Estimates, from a fitted model

Columns: ML-estimated highest phonon frequency [cm-1]; ML-estimated bulk modulus K [GPa]; ML-estimated thermal conductivity [W/mK]; ML-estimated Debye characteristic temperature [K]
Ni3Mo2O9: 890 137 4.1 462
Ba0.1Cd0.9CO3: 1400 93 2.3 373
Fe₂.₇₀₇Mg₀.₂₅₃Mn₀.₀₁₉Nd₀.₀₁₄₇Al₀.₀₀₆₃O₄: 680 178 6.8 544
Bi₃NbO₇: 840 75 0.9 293
Ga0.96Al0.04Br3: 350 9.6 1.1 118
Rb₃NiO₂ (P2₁/c, no. 14): 520 29.5 1.1 185
KSe: 250 18.3 1.1 188
Yb(CoSb₃)₄: 260 93 2.8 282
Cd₆Ga₃As₃CN₁₃: 1200 135 6.5 413
Ba3Sr12Pb3WO24: 650 92 1.1 335
Au4O3: 630 82 2.6 149
Sm2.97La0.03ONSe2: 520 77 2.0 260
Dy₂Se₅O₁₃ (P-1, no. 2): 900 42.2 1.5 275
Cs₃FeI₅ (I4/mcm, no. 140): 160 10.9 0.56 103
FeI₃: 210 12.8 1.1 120
Tb₂As₂S₃: 340 75 2.0 293
InSbO₄ (C2/c, no. 15): 800 192 23 487
CuCl₁.₆F₀.₄: 500 21.3 1.7 205
Ga₁.₉₇In₀.₀₃O₃: 760 183 10 550
RbYSe₂: 190 39.3 2.4 236
Na3VO4: 860 47.4 2.6 427
Cs₂Zn₅P₄O₁₆: 1200 36.0 1.8 308
DyCu3(OH)6I3: 2500 33.6 1.1 221
K₀.₈₅Na₀.₁₅Cl (Fm-3m, no. 225): 180 19.2 2.8 238